Surrogate-model predictions

monoclinic O2Zr (space group P21/c, #14), Ba substituting for Zr neighboring Te substituting for O by ML-predicted hybrid DFT (HSE06) -> pair binding energy (positive means attraction) for (Ba_{Zr}–Te_{O})^4+ formed from Ba_{Zr}^0 + Te_{O}^4+ 3.04 eV
4H-CSi (space group P63mc, #186), B substituting for Si neighboring vanadium substituting for C by ML-predicted hybrid DFT (HSE06) -> pair binding energy (positive means attraction) for (B_{Si}–vanadium_{C})^0 formed from B_{Si}^- + vanadium_{C}^+ 1.89 eV
sapphire (Al2O3), Ga substituting for O neighboring Ge substituting for Al by estimated hybrid DFT (HSE06) -> pair binding energy (positive means attraction) for (Ga_{O}–Ge_{Al})^3- formed from Ga_{O}^2- + Ge_{Al}^- 0.68 eV
GaN, Be substituting for Ga neighboring Y substituting for Ga by ML-estimated hybrid DFT (HSE06) -> pair binding energy (positive means attraction) for neutral pair from neutral constituents 0.36 eV